Machine-learning estimates, not calculations

ML-predicted HSE06 predicts that a complex of substitutional Ga on the C sublattice and Sn substituting for C in 4H-SiC (P63mc) has a binding energy, neutral complex from neutral partners of 0.39 eV.